Estimated by a model fitted to DFT

formula; symmetry; case; method; result
monoclinic ZrO2; P21/c; Sr on Zr's site next to interstitial Li; surrogate hybrid DFT (HSE06); E_bind (positive = bound) for neutral defects 3.99 eV
corundum (alumina); -; Na_Al-Cu_i associate; ML-predicted hybrid DFT (HSE06); E_bind (positive = bound) for Na_Al′′ + Cu_i^•• -> (Na_Al–Cu_i)^× 2.17 eV
HfSiO4 (hafnium silicate); I41/amd; N_O-Ta_Hf associate; ML-predicted hybrid DFT (HSE06); E_bind (positive = bound) for N_O′ + Ta_Hf′ -> (N_O–Ta_Hf)′′ -0.04 eV
InGaZnO4 (IGZO); P2/m; Na_Zn-N_i associate, chemically ordered alloy; ML-predicted hybrid DFT (HSE06); E_bind (positive = bound) for Na_Zn′ + N_i^• -> (Na_Zn–N_i)^× 0.83 eV
α-gallium nitride; -; O_N-Ga_i associate; estimated hybrid DFT (HSE06); E_bind (positive = bound) for O_N^• + Ga_i^• + e⁻ -> (O_N–Ga_i)^• 0.4 eV
rutile germanium dioxide; -; S_O-Sb_Ge associate; estimated hybrid DFT (HSE06); E_bind (positive = bound) for S_O^•• + Sb_Ge^• -> (S_O–Sb_Ge)^••• -0.72 eV
diamond-cubic germanium; -; Bi_Ge-V_Ge associate; surrogate hybrid DFT (HSE06); E_bind (positive = bound) for Fermi energy at the valence band edge 1.16 eV
zinc-blende InP; F-43m; As on P's site next to Si on In's site; surrogate hybrid DFT (HSE06); E_bind (positive = bound) for As_P^× + Si_In^• -> (As_P–Si_In)^• 0.04 eV
wurtzite zinc oxide; -; O_Zn-Te_O associate; surrogate hybrid DFT (HSE06); E_bind (positive = bound) for O_Zn^× + Te_O^× -> (O_Zn–Te_O)^× 2.21 eV
α-quartz silica; -; Nb_Si-Na_i associate; ML-hybrid DFT (HSE06); E_bind (positive = bound) for Fermi energy at the conduction band edge 0.47 eV
rhombohedral LaAlO3; R-3c; Ga on La's site next to interstitial Cr; ML-hybrid DFT (HSE06); E_bind (positive = bound) for Ga_La′ + Cr_i^× -> (Ga_La–Cr_i)′ 1.83 eV
β-silicon carbide; -; As_Si-Te_C associate; estimated hybrid DFT (HSE06); E_bind (positive = bound) for Fermi energy at mid-gap -1.34 eV
monoclinic hafnium oxide; -; B_Hf-Cu_i associate; ML-predicted hybrid DFT (HSE06); E_bind (positive = bound) for neutral defects 5.68 eV
beta-Ga2O3; C2/m; Al on Ga's site next to Te on O's site; estimated hybrid DFT (HSE06); E_bind (positive = bound) for Al_Ga^× + Te_O^•••• + 2 h⁺ -> (Al_Ga–Te_O)^•••••• 0.5 eV
sphalerite zinc selenide; -; V_Se-Co_i associate; estimated hybrid DFT (HSE06); E_bind (positive = bound) for V_Se^× + Co_i^× + e⁻ -> (V_Se–Co_i)′ 1.64 eV
C; Fd-3m; Be on C's site next to Te on C's site; estimated hybrid DFT (HSE06); E_bind (positive = bound) for Be_C′ + Te_C^•• -> (Be_C–Te_C)^• 4.53 eV
wurtzite AlN; P63mc; As on N's site next to Ti on Al's site; ML-predicted hybrid DFT (HSE06); E_bind (positive = bound) for Fermi energy at the conduction band edge 0.68 eV
HfZrO4 (HZO); Pc; Be_Hf-S_O associate, chemically ordered alloy; ML-estimated hybrid DFT (HSE06); E_bind (positive = bound) for Be_Hf′′ + S_O^•• -> (Be_Hf–S_O)^× 2.71 eV
bixbyite yttrium oxide; -; Ag_Y-C_i associate; surrogate hybrid DFT (HSE06); E_bind (positive = bound) for Ag_Y′ + C_i^•••• -> (Ag_Y–C_i)^••• 2.36 eV
rutile tin dioxide; -; Al_Sn-C_O associate; estimated hybrid DFT (HSE06); E_bind (positive = bound) for Al_Sn′ + C_O^•• -> (Al_Sn–C_O)^• 1.57 eV
β-silicon nitride; -; Mg_Si-Cr_i associate; estimated hybrid DFT (HSE06); E_bind (positive = bound) for Mg_Si′′ + Cr_i^× -> (Mg_Si–Cr_i)′′ 0.5 eV
zincblende gallium arsenide; F-43m; V_As-F_i associate; estimated hybrid DFT (HSE06); E_bind (positive = bound) for neutral defects 2.46 eV
diamond cubic silicon; -; defect pair of Te on a lattice site and an interstitial vanadium atom; ML-predicted hybrid DFT (HSE06); E_bind (positive = bound) for neutral defects 0.98 eV
ZrSiO4; I41/amd; Mn on Si's site next to Na on Zr's site; estimated hybrid DFT (HSE06); E_bind (positive = bound) for Fermi energy at mid-gap 0.13 eV